Estimates, from a fitted model

For each compound: ML-estimated lattice thermal conductivity [W/(m K)]; ML-estimated polycrystalline shear modulus [GPa]; ML-estimated heat of formation [eV/atom]; ML-estimated thermal conductivity λ [W m⁻¹ K⁻¹]; ML-estimated highest Γ-point phonon frequency [cm⁻¹]
Cd2ZnAs2, 0.82, 22.4, -0.18, 1.41, 211
Si2Fe5, 8.8, 95, -0.25, 17.3, 358
Fe4Mn0.6S0.4PB2, 8.5, 101, -0.42, 10.3, 659
cubic NbSiNi (F-43m), 11.7, 108, -0.69, 10.1, 425
Eu2CdSb2, 0.55, 24.5, -1.0, 0.96, 159
AlGa2P3, 37.2, 52, -0.61, 29.3, 439
AgCdInSe3, 0.83, 13.9, -0.55, 0.81, 225
orthorhombic CuSi2 (Pnnm), 6.8, 57, -0.01, 35.0, 439
CoSi0.96Ge0.04, 8.2, 111, -0.47, 6.3, 437
FeYSO, 4.45, 42.4, -2.2, 2.95, 542
NiCoSe2, 5.8, 36.1, -0.37, 10.2, 278
orthorhombic As4Ca5K2 (Cmcm), 1.77, 17.1, -1.1, 2.21, 239
FeGe0.11Sn0.89, 3.41, 53, -0.06, 6.9, 275
Cd2.85Zn0.15Sb1.5Bi0.49Te0.01, 0.367, 13.2, -0.06, 0.63, 161
Ga0.78AgIn0.22Te2, 1.07, 16.7, -0.31, 1.08, 208
V2MnSe4, 3.61, 33.3, -0.9, 2.56, 290
B2SrGeSe6, 0.97, 16.5, -0.70, 1.09, 701
RuGe2Te, 3.65, 49.4, -0.30, 7.0, 292
RbCuTe2, 0.90, 11.6, -0.56, 6.8, 184
cubic Mg6Cu16As7 (Fm-3m), 1.02, 35.7, -0.26, 12.4, 272
AlGeTe3, 1.52, 16.1, -0.34, 1.05, 387
EuCa2Bi2, 2.16, 22.0, -1.1, 2.39, 162
Bi1.03Sb0.97Te3, 1.12, 19.3, -0.13, 1.21, 152
Nb0.86Co0.98Hf0.02Sb, 4.17, 73, -0.35, 7.3, 274
Mn2Bi0.15Sb0.85, 2.23, 23.3, -0.10, 3.64, 233
BaCuBiTe3, 0.58, 18.1, -0.77, 0.58, 155
TiAuSn, 4.34, 44.9, -0.39, 2.70, 220
Ce0.8827La0.0273Fe4Sb11.97, 1.54, 59, -0.23, 1.95, 258
OsPdAs6, 4.64, 57, -0.29, 3.98, 287
Sb2OsO, 4.50, 48.9, -0.57, 6.9, 432
DyAlI6, 0.57, 6.3, -1.2, 0.61, 305
ErSbAu, 2.41, 39.2, -0.8, 1.88, 162